1. MgFe4O7 (Pmn21): ML-r2SCAN isochoric specific heat at 298 K 0.638 J/(g K)
2. LaSeF (lanthanum fluoride selenide) (P63/mmc): ML-r2SCAN isochoric specific heat at 298 K 0.295 J/(g K)
3. La3AlVS7 (P63): ML-r2SCAN isochoric specific heat at 298 K 0.378 J/(g K)
4. LiTaTe3 (R-3): ML-r2SCAN isochoric specific heat at 298 K 0.206 J/(g K)
5. SrAu2S4 (I41/a): ML-r2SCAN isochoric specific heat at 298 K 0.258 J/(g K)
6. VNi6Si (P4/mmm): ML-r2SCAN isochoric specific heat at 298 K 0.414 J/(g K)
7. Fr2H6TeO6Cl2 (P21/c): ML-r2SCAN isochoric specific heat at 298 K 0.375 J/(g K)
8. Cu2CdSnS4 (I-42m): ML-r2SCAN isochoric specific heat at 298 K 0.376 J/(g K)
9. Ba2GaSnAs2 (Pnma): ML-r2SCAN+rVV10 isochoric specific heat at 298 K 0.238 J/(g K)
10. GaSi6Ni2 (R-3m): ML-r2SCAN isochoric specific heat at 298 K 0.536 J/(g K)
11. Sc4Ni7Ge6 (Im-3m): ML-r2SCAN isochoric specific heat at 298 K 0.383 J/(g K)
12. RbNa2BO3 (Pmmn): ML-r2SCAN isochoric specific heat at 298 K 0.692 J/(g K)